Estimates from a network trained on simulations for real and hypothetical materials (not calculations)

compound  symmetry  case  functional  remark  result
trigonal BaCaS2O8  P-3  -  ML-r2SCAN  -  Debye temperature 355 K
hexagonal ZrCeS3  P63mc  -  ML-r2SCAN  -  longitudinal sound speed 4.99 km/s
Ba3La6Ga2Se7  R3m  -  ML-r2SCAN+rVV10  -  cohesive energy 5.10 eV/atom
La3AsS5Br2  Cc  -  ML-r2SCAN+rVV10  -  electron density of states mass 2.65 m_e
monoclinic InSbS  C2/m  Cl_S, at the allowed chemical potentials that minimize its formation energy  ML-r2SCAN+rVV10 with HSE06 band edges  further charges may be stable  formation energy with Fermi level at valence band top (charge 0) 1.27 eV
orthorhombic Ga2CdAl4Zr3  Cmcm  -  ML-r2SCAN  -  interband ε2 (0.5 eV) 55
Pnma LaYO3(100) on P-3m1 ZrS2(0001)  -  -  ML-r2SCAN+rVV10  -  interface dipole -0.62 eV
tetragonal PdCaSrBa2  P4/mmm  -  ML-r2SCAN  -  permittivity at 633 nm (ε1) -6.4
orthorhombic MgNi2P3  C2221  -  ML-r2SCAN  -  width of hyperbolic range 0.000 eV
trigonal BeSrRb2H6  P3  -  ML-r2SCAN shifted to the HSE06 gap  -  birefringence at long wavelengths 0.0127
orthorhombic ULi5N4  Immm  -  ML-r2SCAN + spin-orbit coupling  -  conduction spin splitting 0.0 meV
tetragonal YB2Bi2  P4/mbm  -  ML-r2SCAN  -  reflectance (633 nm) 53.4 %